* glassy Zn₂₇.₇Ti₁₄.₉O₅₇.₄: ML-r²SCAN (remark: a learned potential made the glass) energy of formation per atom -2.3 eV/atom
* Zn(10-10)/ML Bi₂Se₃: ML-r²SCAN+rVV10 unrelaxed separation energy per unit area 0.4 J/m²
* amorphous Si63B13C9N15 at 2.537 g/cm³: ML-r²SCAN (remark: a learned potential made the glass) static dielectric constant 17
* (001)-oriented orthorhombic CoGe₂SiTi₂ surface [No. 63]: ML-r²SCAN workfunction 4.5 eV
* glassy Si₁₆.₇Al₁₀.₉Y₆.₉Ti₁.₈O₆₃.₇: ML-HSE (remark: a learned potential made the glass) estimated electronic band gap taking tail states into account 4.9 eV
* tetragonal Cd₂MgSb₂ [No. 142]: ML-HSE estimated band gap 0.6 eV
* (001)-oriented B19 MoPt surface: ML-r²SCAN S adsorption energy (r2SCAN) -2.4 eV
* orthorhombic tungsten dioxide [No. 19], W and O on each other's sites, charge: 0: ML-r²SCAN+rVV10 ΔE for site exchange of a nearby atom pair 11.5 eV
* Ru2Si on c-BN(110): ML-r²SCAN interfacial energy 3.8 J/m²
* Ba5ZnIn4 [P4/mmm]: ML-r²SCAN estimated band gap 0.0 eV
* (2-1-11)-oriented trigonal Ir₄Pt₃S surface [No. 162]: ML-r²SCAN workfunction 5.4 eV
* orthorhombic AlLiS₄Zn₂ [No. 31], temperature: 300: ML-r²SCAN+rVV10 r2SCAN-BTE orientationally averaged lattice thermal conductivity at 300 K in the isotopically pure limit 13 W m⁻¹ K⁻¹
* hexagonal zirconium [No. 194], dilute Ta solute: ML-r²SCAN solution energy relative to the elemental solute 0.7 eV
* cubic AuPd₄Y [No. 216]: ML-r²SCAN plasma frequency 4.2 eV
* tetragonal AlCuSe₄Sn [No. 82], substitutional cobalt on the tin site (Co_Sn): ML-r²SCAN+rVV10 with HSE06 band edges (remark: further charges may be stable) (0/-1) acceptor level above the valence band 0.6 eV
* ScIr2B2 [Fddd]: ML-r²SCAN incompressibility 219 GPa